Estimates, from a fitted model

# ML-estimated Debye θ [K]; ML-estimated formation enthalpy per atom [eV/at.]; ML-estimated fusion temperature [kelvin]; ML-estimated volume modulus [GPa]
Co6GaPt6: 310 -0.19 1573 232
NdPbTl: 160 -0.53 1259 53
As6K4Mo3Ru6Ti: 220 -0.42 1443 51
Zn0.4Cu1.6: 330 -0.07 1203 131
BaGe5H3O3: 260 -0.96 809 30.2
Dy2O7Zr2: 520 -3.83 2547 169
CdHoNi4: 320 -0.36 1506 139
Ti3Al0.47Ga0.53: 460 -0.31 1744 111
BiCrS: 180 -0.43 1157 49.0
Ni2PbY2: 240 -0.52 1368 82
BEuPt3: 220 -0.78 1816 160
Bi2F9Rh: 240 -2.15 855 42.2
Ir0.882Cr0.018Sb0.84S: 330 -0.57 1752 156
Ba2Mn2CuAs2O2: 260 -1.52 1529 63
Al3LaPt: 340 -0.89 1755 98
Cu2La2Sn: 220 -0.47 1242 60